Machine-learning estimates, not calculations

P213 CoSi(100) on Pm-3m LuMg(110); ML-predicted r2SCAN+rVV10; work of separation 3.28 J/m²
V (110)/ScB12 (100); ML-predicted r2SCAN+rVV10; work of separation 5.42 J/m²
NbPd3 (112)/Pd (100); ML-predicted r2SCAN+rVV10; work of separation 4.21 J/m²
Au (100)/NiAs (10-10); ML-predicted r2SCAN+rVV10; work of separation 1.82 J/m²